formula; symmetry; theory; predicted band gap [eV]
FrZr2(AsO4)3; R-3c, no. 167; ML-evGW0; 7.93
Mn2MgSiTe4; Pna2_1, no. 33; ML-HSE06; 1.96
Sr3Ca2LuGaSn5O18; P2_1/m, no. 11; ML-HSE06; 3.91
Yb3Pb2Ge2Se2; R-3m, no. 166; ML-HSE06; 0.00
LiVF6; R-3; ML-HSE06; 5.08
MnBi2Te3; P-3m1, no. 164; ML-HSE06; 0.09
KCdInSe3; Cc, no. 9; ML-HSE06; 2.15
Ba3Na6Am3MnF26; P2_1, no. 4; ML-HSE06; 1.94
KP3; P1, no. 1; ML-HSE06; 2.30
Sc2Cu3BPbO11; C2/c, no. 15; ML-HSE06; 1.84
SrAs2; P2_1/m, no. 11; ML-HSE06; 0.00
Mo5S14H2; C2/m, no. 12; ML-HSE06; 1.92
Y2Al3HO8; Imma, no. 74; ML-HSE06; 5.95
Mn3PtBi4; Pmmm; ML-HSE06; 0.00
Rb3TeF; Pm-3m, no. 221; ML-HSE06; 3.14
Ra8Ga6O17; C2/m, no. 12; ML-HSE06; 4.11